About these data: all values are estimated by a machine-learned model of the named method and are neither calculated nor measured. Some random noise has been added.

Here the relaxed work of separation (impurity left on the energetically preferred surface) for the Re(0001)/rutile-type TiO2(101) interface after the addition of 13.0 atoms/nm² of B (remark: not checked against measurements) is given by surrogate r2SCAN as 1.5 J/m2.
Within surrogate r2SCAN, the relaxed work of adhesion for an overlayer of W(110) on Sr-ended cubic perovskite-type SrVO3(001) with 6.9e14 atoms/cm² of B at the buried interface (remark: not checked against measurements) comes to 1.45 J/m².
Turning to the W(110)/TiN(110) (rock salt structure) interface with 1.1e15 atoms/cm² of O (remark: this method has passed no lab check, and failed one on pairs that react), the surrogate r2SCAN+rVV10 relaxed separation work amounts to 2.5 J/m2.
For reference, the surrogate r2SCAN+rVV10 relaxed adhesion energy (work per area to split the interface, minimized over which surface keeps the impurity) for Co(0001) on fluorite-type CaF2(111) with H at 3.9 atoms per nm² trapped beneath the film (remark: this method failed a lab check: a work of adhesion's change between two substrates) is 0.57 J/m2.
Next is an overlayer of Pt(111) on Ti-ended 211 MAX-type Ti2AlC(0001) with C impurities at 7.1e14 cm⁻² at the buried interface (remark: this method has passed no lab check, and failed one on pairs that react), where surrogate r2SCAN+rVV10 puts the film-substrate work of separation (including relaxation, with the impurity remaining on the surface where it is more stable) at 4.2 J/m2.
Entry for Cu(111) deposited over Cl at 1/4 monolayer coverage on rutile-type IrO2(101) (remark: this method has passed no lab check, and failed one on pairs that react): surrogate r2SCAN+rVV10 relaxed interfacial work of separation = about 1.4 J/m2.
We report the surrogate r2SCAN separation energy per unit area (after relaxation, impurity kept on the side that minimizes the energy) for ZrO2(101) (tetragonal zirconia structure) covered first with B at a coverage of 1.86 ML and then with Bi(0001) (remark: not checked against measurements) as 0.54 J/m².
The surrogate r2SCAN+rVV10 data give the work of separation (relaxed separated slabs minus the joined interface, per unit area, with the impurity on its preferred side) for the Pt(001)/SiO2(111) (α-cristobalite structure) interface after the addition of 1.07 ML of Zr (remark: this method failed a lab check: a work of adhesion's change between two substrates) as 1.9 J/m².
Based on surrogate r2SCAN+rVV10, the work of separation (relaxed separated slabs minus the joined interface, per unit area, with the impurity on its preferred side) for the Ga(010)/wurtzite-type BeO(11-20) boundary decorated with a sheet density of 1.4e15 N atoms per cm² (remark: this method failed a lab check: a work of adhesion's change between two substrates) is estimated at 0.2 J/m².
What does surrogate r2SCAN+rVV10 give for the relaxed work of separation (cost per unit area of detaching the film, with the impurity on the more favourable face) of the Sb(0001)/Mo-ended A15-type Mo3Si(001) junction incorporating O at a dose of 7.4e14 cm^-2 (remark: this method has passed no lab check, and failed one on pairs that react)? 1.1 J/m2.
For an overlayer of Al(001) on TaSi2(11-21) (C40 structure) with 9.6 atoms of N per square nanometre at the buried interface (remark: not checked against measurements), we find the surrogate r2SCAN work of separation (relaxed, with the impurity staying on whichever surface gives the lower energy) to be 1.4 J/m2.
The surrogate r2SCAN number for the work of separation of TiN(001) in contact with sinoite-type Si2N2O(110) across an interface containing Al impurities at 1.1e15 cm⁻² (remark: not checked against measurements) is about 1.3 J/m2.
Surrogate r2SCAN film-substrate work of separation (including relaxation, with the impurity remaining on the surface where it is more stable) for the Cr(110)/rutile-type TiO2(100) boundary decorated with a sheet density of 1.1e15 Si atoms per cm² (remark: not checked against measurements): 1.4 J/m2.
For a layer of Cd(0001) on a substrate of B-ended aluminium diboride-type AlB2(0001) with 9.2 atoms/nm² of Zr sandwiched between them (remark: not checked against measurements), the surrogate r2SCAN separation energy per unit area (after relaxation, impurity kept on the side that minimizes the energy) is about 2.5 J/m².
